Estimates for ideal, clean interfaces

At the estimated r²SCAN+rVV10 level, hexagonal holmium(0001) grown on α2-Ti₃Al(0001) shows a work of separation per unit area of 2.9 J/m².
At the estimated r²SCAN+rVV10 level, orthorhombic Nb₂B₃(010) grown on orthorhombic SrGd₂O₄(100) (remark: this method failed a lab check: work of separation) shows a work of separation per unit area of 1.5 J/m².
At the estimated r²SCAN+rVV10 level, P63/mmc NbSe2(0001) on Fm-3m KCl(100) (remark: this method failed a lab check: work of separation) shows a work of separation per unit area of 0.3 J/m².
According to estimated r²SCAN+rVV10, cubic Pd₁₆S₇(110) grown on bcc cesium(110) has a work of separation per unit area of 1.3 J/m².
According to estimated r²SCAN+rVV10, rhombohedral lanthanum aluminate (0001) grown on monoclinic zinc metasilicate (100) has a work of separation per unit area of 1.7 J/m².
According to estimated r²SCAN+rVV10, the cerium(001)–Ta-terminated tungsten carbide-type tantalum nitride (0001) interface (remark: this method has passed no lab check, and failed one on pairs that react) has an interface separation energy of 3.5 J/m².
According to estimated r²SCAN+rVV10, Pm-3m PdCu3(110) on Imma BaAg2(121) has a work of separation per unit area of 2.3 J/m².
According to estimated r²SCAN+rVV10, bcc tungsten(111) grown on anti-ThCr2Si2-type La₂BiO₂(101) has a work of separation per unit area of 2.5 J/m².
At the estimated r²SCAN+rVV10 level, monoclinic tantalum diantimonide (001) grown on zinc-blende zinc telluride (110) (remark: this method failed a lab check: work of separation) shows a work of separation per unit area of 1.2 J/m².
At the estimated r²SCAN+rVV10 level, MAX-phase Zr₂InN(0001) grown on tetragonal lead chlorofluoride (001) (remark: this method failed a lab check: work of separation) shows a work of separation per unit area of 1.6 J/m².
At the estimated r²SCAN+rVV10 level, hexagonal dihafnium sulfide (0001) grown on rhombohedral copper indium oxide (011̄2) (remark: this method failed a lab check: work of separation) shows a work of separation per unit area of 4.2 J/m².
At the estimated r²SCAN+rVV10 level, hexagonal SrPd₅(112̄1) grown on tetragonal titanium hydride (101) shows a work of separation per unit area of 2.6 J/m².
At the estimated r²SCAN+rVV10 level, C2/c Ta2O5(110) on P41212 SiO2(001) shows a work of separation per unit area of 2 J/m².
According to estimated r²SCAN+rVV10, C15 YPt₂(111) grown on cubic K₂Pt(111) (remark: this method failed a lab check: work of separation) has a work of separation per unit area of 1.6 J/m².
At the estimated r²SCAN+rVV10 level, P63/mmc Ti2InN(0001) on P4/nmm ZrS(001) shows a work of separation per unit area of 3 J/m².
According to estimated r²SCAN+rVV10, tetragonal pentatungsten trisilicide (110) grown on columbite magnesium niobate (010) (remark: this method failed a lab check: work of separation) has a work of separation per unit area of 1.9 J/m².